# Machine-learning estimates (not simulated directly)

| Crystal | Symmetry | Method | Compression modulus [GPa] |
|---|---|---|---|
| orthorhombic Rb2CrSe3 | Cmcm, No. 63 | ML-r²SCAN+U+rVV10 | 22.6 |
| monoclinic TlCdO3 | Cm, No. 8 | ML-r2SCAN | 111 |
| orthorhombic CrRhGe2 | Pmn21, No. 31 | ML-r2SCAN | 124 |
| trigonal CaRhRuAs2 | P-3m1, No. 164 | ML-r2SCAN | 97 |
| monoclinic Nb4Ni6Te6Se5 | C2/m, No. 12 | ML-r²SCAN+rVV10 | 40.9 |
| orthorhombic Cs2CrO3 | Cmce, No. 64 | ML-r2SCAN | 35.0 |
| rhombohedral ordered Al1.5In0.5S3 | R3, No. 146 | ML-r2SCAN | 95 |
| BaAcBZrO6 | P21/m | ML-LDA | 146 |